# A fitted model's guesses for possibly hypothetical materials

Cr$_3$Rh gate electrode on amorphous HfO$_2$, with 2 O/nm² at the interface by ML-DFT (r2SCAN) (remark: a learned potential made the glass; this method failed a lab check) -> eWF 4.25 eV
a-Zr$_{0.47}$Si$_{0.47}$Bi$_{0.06}$O$_{1.97}$ by ML-r2SCAN+rVV10 (remark: a learned potential made the glass) -> gravimetric density 4.09 g/cm3
B-type pentoxide-structured Ta$_2$O$_5$ (111) covered by Ni (001) by ML-r2SCAN+rVV10 with HSE06 band edges -> Φ$_{Bn}$ 1.11 eV
rutile-structured ZnF$_2$ (110) covered by Ni (111) by ML-r2SCAN+rVV10 with HSE06 band edges -> Φ$_{Bn}$ 1.69 eV